Rough figures, taken from calculations and perturbed at random

## Si2N2O (Cmc21), interstitial C [0], orthorhombic
approximate HSE06 results
remark: At the highest saddle the closed shell isn't the lowest electronic state
diffusion barrier (in all three dimensions): 3.59 eV

## HfSiO4 (I41/amd), interstitial tungsten diffusion, zircon-type, charge +2, unpaired electrons: 2
approximate HSE06 results
activation energy for migration (along [0 0 1]): 1.2 eV

## Y2O3, Cl atom at an interstitial site with charge +1, bixbyite
approximate HSE06 results
activation energy for migration (in all three dimensions): 1.34 eV

## CoSi2 (Fm-3m), Ga on Co moving with a neighbouring V_Co, fluorite-type
approximate r2SCAN results
migration barrier (in all three dimensions): 3.43 eV

## CaF2, Si_Ca–V_Ca pair [0], fluorite-type
approximate HSE06 results
diffusion barrier (in all three dimensions): 0.93 eV

## Hf0.5Zr0.5O2 in hafnia's polar orthorhombic form, with Hf and Zr in alternate (001) planes, Zn interstitial in charge state +2
approximate r2SCAN results
migration barrier (along [1 0 0]): 1.72 eV

## SiC (P63mc), interstitial P diffusion, 4H, charge -1
approximate HSE06 results
migration barrier (within the (0 0 1) plane): 0.9 eV

## rock-salt MgO, interstitially diffusing Sb with charge -1
approximate HSE06 results
activation energy for migration (in all three dimensions): 0.91 eV

## HfO2 (Pca21), migration of interstitial Pd, polar orthorhombic, charge +2
approximate HSE06 results
migration barrier (along [0 0 1]): 1.72 eV

## Sc2O3 (Ia-3), Ca_Sc-V_Sc pair in charge state -4, bixbyite
approximate r2SCAN results
remark: The guest and the vacancy have formal charges of one sign, so they may repel, and be kept together only by the definition
migration barrier (in all three dimensions): 2.17 eV

## wurtzite ZnO, In substituting Zn and migrating via a Zn vacancy [-1]
approximate HSE06 results
rate-limiting migration barrier (within the (0 0 1) plane): 1.08 eV

## GaSb (F-43m), H migration by the interstitial mechanism, zinc-blende, charge +1
approximate r2SCAN results
diffusion barrier (in all three dimensions): 0.47 eV

## θ-Al2O3, interstitial Mn atoms in charge state 0, unpaired electrons: 3
approximate HSE06 results
hopping barrier for long-range diffusion (along [0 1 0]): 0.56 eV

## GeO2, F_O-V_O pair, q = +3, α-quartz
approximate r2SCAN results
remark: The guest and the vacancy have formal charges of one sign, so they may repel, and be kept together only by the definition; In r2SCAN a form with the empty site further from the guest, or the host further rearranged, lies up to 0.2 eV below the lowest compact form
migration enthalpy (along [0 0 1]): 2.22 eV

## Y3Al5O12 (Ia-3d), interstitial Zr diffusion, garnet, charge +4
approximate r2SCAN results
remark: In r2SCAN a form with the displaced host atom further from the guest, or the host further rearranged, lies up to 0.2 eV below the lowest compact form
migration barrier (in all three dimensions): 2.03 eV

## rutile SnO2, mobile interstitial Ni with charge +2, unpaired electrons: 2
approximate r2SCAN results
remark: By the program's test, r2SCAN's top is a crossing of two electronic states, and not a smooth saddle
energy barrier for diffusion (excluding formation) (along [0 0 1]): 1.15 eV

## MoS2, K on interstitial sites carrying total charge +1, bulk 2H
approximate r2SCAN results
remark: r2SCAN's barrier changed by -0.35 eV from the smaller supercell to the larger, so it may not be converged in the cell's size
rate-limiting migration barrier (within the (0 0 1) plane): 1.74 eV

## Ga2O3, N on the O site paired with a O vacancy [+1], β-phase
approximate r2SCAN results
migration barrier (along [0 1 0]): 2.15 eV

## SnO, diffusing C interstitials, q = -2, tetragonal
approximate HSE06 results
remark: In r2SCAN a form with the displaced host atom further from the guest, or the host further rearranged, lies up to 0.8 eV below the lowest compact form
rate-limiting migration barrier (within the (0 0 1) plane): 1.78 eV

## ZrN, Ga on the Zr site paired with a Zr vacancy, rock-salt
approximate r2SCAN results
remark: The lowest form has the vacancy as far from the guest as the definition allows, so they may repel, and be kept together only by the definition
migration barrier (in all three dimensions): 3.48 eV

## BAs, interstitial Li atoms, q = +1, zinc-blende
approximate r2SCAN results
long-range migration barrier (in all three dimensions): 1.6 eV

## TiSi2 (Fddd), In migration by the vacancy mechanism, C54, on Ti's site, paired with a vacancy of Ti
approximate r2SCAN results
migration barrier (along [1 0 1]): 3.79 eV

## Ni, vacancy-mediated Si_Ni (V_Ni partner), fcc
approximate r2SCAN results
migration barrier (in all three dimensions): 1.08 eV

## AlN (P63mc), interstitial tungsten diffusion, wurtzite, charge +2, unpaired electrons: 2
approximate r2SCAN results
kinetic barrier to long-range diffusion (within the (0 0 1) plane): 1.55 eV

## rhombohedral LaAlO3, W_int in charge state +2, unpaired electrons: 2
approximate HSE06 results
remark: If the spin changes on the way, to 0 unpaired electrons, the barrier in r2SCAN could be as low as 1.05 eV, or lower if opposite spins part; If the spin changes on the way, to 0 unpaired electrons, the barrier in HSE06 could be as low as 1.02 eV, or lower if opposite spins part
diffusion barrier (along [1 2 -1]): 1.27 eV

## Ta (Im-3m), N(i), bcc
approximate r2SCAN results
energy barrier for diffusion (excluding formation) (in all three dimensions): 1.7 eV

## BeO (P63mc), F atom at an interstitial site [+1], wurtzite
approximate r2SCAN results
remark: At the highest saddle the closed shell isn't the lowest electronic state
rate-limiting migration barrier (in all three dimensions): 1.88 eV

## C, 0 state of interstitial N atoms, diamond-cubic, unpaired electrons: 1
approximate r2SCAN results
migration barrier (in all three dimensions): 1.94 eV

## ZnTe (F-43m), Li migration by the vacancy mechanism, zinc-blende, on Zn's site, paired with a vacancy of Zn, charge -3
approximate r2SCAN results
remark: The guest and the vacancy have formal charges of one sign, so they may repel, and be kept together only by the definition
energy barrier for diffusion (excluding formation) (in all three dimensions): 1.33 eV

## hcp Ru, Nb on the Ru site paired with a Ru vacancy
approximate r2SCAN results
kinetic barrier to long-range diffusion (in all three dimensions): 2.05 eV

## rutile TiO2, P(i) in charge state +5
approximate r2SCAN results
remark: In r2SCAN a form with the displaced host atom further from the guest, or the host further rearranged, lies up to 0.5 eV below the lowest compact form
migration barrier (along [0 0 1]): 0.1 eV

## zinc-blende InP, interstitial W atoms carrying total charge +1, unpaired electrons: 1
approximate HSE06 results
remark: The search reached its limit of time before it had tried every likely hop, so a lower path is likelier than usual; If the spin changes on the way, to 3 unpaired electrons, the barrier in r2SCAN could be as low as 0.95 eV; If the spin changes on the way, to 3 unpaired electrons, the barrier in HSE06 could be as low as 0.78 eV
long-range migration barrier (in all three dimensions): 1.11 eV